Estimated by a model fitted to DFT

monoclinic ZrO2 (P21/c), Te on O's site next to Y on Zr's site by ML-estimated HSE06 hybrid DFT (remark: shallow levels aren't counted) -> (2−/−) thermodynamic transition level above the valence band edge 5.18 eV
alpha-CaF2, substitutional tantalum on the calcium site neighboring an interstitial lithium atom (Ta_Ca–Li_i) by estimated HSE06 hybrid DFT (remark: shallow levels aren't counted) -> (+/2+) thermodynamic transition level above the valence band edge 7.35 eV
C (Fd-3m), substitutional nitrogen neighboring an interstitial lithium atom (N_C–Li_i) by estimated HSE06 hybrid DFT (remark: shallow levels aren't counted) -> (+/2+) thermodynamic transition level above the valence band edge 1.07 eV
alpha-quartz O2Si, substitutional barium on the silicon site neighboring substitutional magnesium on the silicon site (Ba_Si–Mg_Si) by surrogate HSE06 hybrid DFT (remark: shallow levels aren't counted) -> (−/0) thermodynamic transition level above the valence band edge 3.06 eV
β-Ga2O3 (C2/m), substitutional nitrogen on the oxygen site neighboring substitutional scandium on the gallium site (N_O–Sc_Ga) by estimated HSE06 hybrid DFT (remark: shallow levels aren't counted) -> (+/2+) thermodynamic transition level above the valence band edge 1 eV
beta-CSi, substitutional palladium on the carbon site neighboring an interstitial manganese atom (Pd_C–Mn_i) by surrogate HSE06 hybrid DFT (remark: shallow levels aren't counted) -> (−/0) thermodynamic transition level above the valence band edge 2.01 eV
Si, substitutional silver neighboring substitutional phosphorus (Ag_Si–P_Si) by ML-estimated HSE06 hybrid DFT (remark: shallow levels aren't counted) -> (0/+) thermodynamic transition level above the valence band edge 0.31 eV
wurtzite GaN (P63mc), Mn on Ga's site next to Na on Ga's site by ML-estimated HSE06 hybrid DFT (remark: shallow levels aren't counted) -> (2−/−) thermodynamic transition level above the valence band edge 1.8 eV
molybdenite (MoS2) (P6_3/mmc), substitutional indium on the molybdenum site neighboring substitutional tantalum on the molybdenum site (In_Mo–Ta_Mo) by estimated HSE06 hybrid DFT (remark: shallow levels aren't counted) -> (3−/2−) thermodynamic transition level above the valence band edge 0.88 eV
C-type O3Sc2, substitutional antimony on the scandium site neighboring substitutional tungsten on the scandium site (Sb_Sc–W_Sc) by ML-HSE06 hybrid DFT (remark: shallow levels aren't counted) -> (−/0) thermodynamic transition level above the valence band edge 4.77 eV
beta-N4Si3, substitutional carbon on the nitrogen site neighboring substitutional carbon on the nitrogen site (C_N–C_N) by estimated HSE06 hybrid DFT (remark: shallow levels aren't counted) -> (2−/−) thermodynamic transition level above the valence band edge 3.02 eV
bixbyite In2O3 (Ia-3), Ga on O's site next to Nb on In's site by estimated HSE06 hybrid DFT (remark: shallow levels aren't counted) -> (+/2+) thermodynamic transition level above the valence band edge 1.34 eV
anatase (O2Ti), substitutional boron on the titanium site neighboring substitutional silicon on the oxygen site (B_Ti–Si_O) by ML-estimated HSE06 hybrid DFT (remark: shallow levels aren't counted) -> (−/+) thermodynamic transition level above the valence band edge 3.32 eV
zinc-blende SiGe (F-43m), Sn on Ge's site next to Zn on Si's site, an ordered alloy by estimated HSE06 hybrid DFT (remark: shallow levels aren't counted) -> (2−/−) thermodynamic transition level above the valence band edge 0.52 eV
AsGa, substitutional chlorine on the arsenic site neighboring substitutional fluorine on the arsenic site (Cl_As–F_As) by surrogate HSE06 hybrid DFT (remark: shallow levels aren't counted) -> (2+/4+) thermodynamic transition level above the valence band edge 0.04 eV
sinoite (N2OSi2), substitutional fluorine on the oxygen site neighboring substitutional sodium on the silicon site (F_O–Na_Si) by ML-estimated HSE06 hybrid DFT (remark: shallow levels aren't counted) -> (2−/−) thermodynamic transition level above the valence band edge 2.33 eV